LaAgSe$_{3}$ (#63)
functional: ML-r2SCAN meta-GGA
E$_{form}$: -1.2 eV atom⁻¹